Ca2Pb3O8 in C2/m
functional: ML-r2SCAN
remark: without LO-TO splitting
highest zone-center phonon frequency: 567 cm⁻¹

BaLa(BO3)2 in C2/c
functional: ML-r2SCAN
remark: without LO-TO splitting
highest zone-center phonon frequency: 1243 cm⁻¹

TlFeTe2 in I-4m2
functional: ML-r2SCAN
remark: without LO-TO splitting
highest zone-center phonon frequency: 218 cm⁻¹

niobium nitride (NbN) in P-6m2
functional: ML-r2SCAN
remark: without LO-TO splitting
highest zone-center phonon frequency: 539 cm⁻¹